Estimated by a model fitted to DFT

1. polar orthorhombic HfO2, P at a site normally held by Hf and Mg at a site normally held by Hf side by side: estimated HSE06 (remark: shallow levels aren't counted) transition level above valence band (-1/-3) 4.52 eV
2. wurtzite ZnO, one Li atom in place of a host Zn atom adjacent to the F_i defect: ML-HSE06 (remark: shallow levels aren't counted) -1/-2 level, VBM-referenced 1.53 eV
3. alpha-quartz SiO2, As_Si-Fe_i pair: ML-estimated HSE06 (remark: shallow levels aren't counted) transition level above valence band (0/-1) 5.84 eV
4. 4H-SiC, Se_C substitutional defect next to Ca on the C sublattice: ML-predicted HSE06 (remark: shallow levels aren't counted) ε(+1/0) above the valence band maximum 1.5 eV
5. zinc-blende GaAs, Ca-on-Ga substitution directly beside the Ga monovacancy: surrogate HSE06 (remark: shallow levels aren't counted) ε(0/-1) referenced to the valence band edge 0.42 eV
6. alpha-Al2O3 (R-3c), nearest-neighbour configuration of one F atom in place of a host O atom and substitutional Li on the Al site: estimated HSE06 (remark: shallow levels aren't counted) 0/-1 charge-state transition energy above the VBM 1.14 eV
7. monoclinic ZrO2, substitutional Ga on the Zr site and an interstitial Co atom on neighbouring sites: ML-predicted HSE06 (remark: shallow levels aren't counted) thermodynamic +3/+2 level above the valence band 0.2 eV
8. wurtzite GaN, nearest-neighbor pair of interstitial C and F at a N site: ML-predicted HSE06 (remark: shallow levels aren't counted) +1/0 level relative to the VBM 2.36 eV
9. Hf0.5Zr0.5O2 in hafnia's polar orthorhombic form, with Hf and Zr in alternate (001) planes, Ca on Hf's site next to Y on Hf's site: surrogate HSE06 (remark: shallow levels aren't counted) transition level for +1/0 relative to the VBM 0.63 eV
10. silicon, Lu on Si's site next to interstitial Si: ML-estimated HSE06 (remark: shallow levels aren't counted) energy of the +3/+1 transition above the valence band top 0.19 eV
11. β-Ga2O3 (C2/m), V_Ga-Li_i pair: ML-predicted HSE06 (remark: shallow levels aren't counted) E(+1/0) − E_VBM 1.19 eV
12. In0.5Ga0.5As, with In and Ga in alternate (001) planes (the real alloy is mostly random), N replacing an As atom beside substitutional Hf on the Ga sublattice: estimated HSE06 (remark: shallow levels aren't counted) E(+1/0) − E_VBM 0.6 eV
13. C (Fd-3m), V_C vacancy beside sodium on the carbon site: ML-predicted HSE06 (remark: shallow levels aren't counted) thermodynamic charge transition level (-1/-2) from the valence band 3.26 eV
14. 2H-WSe2, C-on-Se substitution in the first coordination shell of the V_W defect: surrogate HSE06 (remark: shallow levels aren't counted) energy of the +1/0 transition above the valence band top 0.02 eV
15. zinc-blende GaSb (F-43m), Cu substituting for Ga next to P replacing a Sb atom: estimated HSE06 (remark: shallow levels aren't counted) -1/-2 thermodynamic level (from VBM) 0.24 eV
16. zinc-blende GaP, yttrium in place of one gallium atom beside phosphorus on the gallium site: ML-estimated HSE06 (remark: shallow levels aren't counted) (+1/0) level measured from the valence band maximum 1.22 eV
17. 2H-AlN, interstitial K next to interstitial K: surrogate HSE06 (remark: shallow levels aren't counted) position of the +2/0 level above the VBM 4.72 eV
18. ZB InP, Sb on In's site next to a vacancy of P: ML-HSE06 (remark: shallow levels aren't counted) ε(0/-1) referenced to the valence band edge 1.32 eV
19. cubic Y2O3 (Ia-3), In substituting for Y adjacent to Mg at a site normally held by Y: estimated HSE06 (remark: shallow levels aren't counted) 0/-1 level relative to the VBM 1.04 eV
20. rutile (TiO2), Na substituting for Ti next to the Fe-on-Ti substitution: estimated HSE06 (remark: shallow levels aren't counted) -1/-3 ionization level above the VBM 0.94 eV
21. ZnTe (F-43m), nearest-neighbor pair of the Te vacancy and Ga replacing a Zn atom: estimated HSE06 (remark: shallow levels aren't counted) (+3/+1) level measured from the valence band maximum 0.48 eV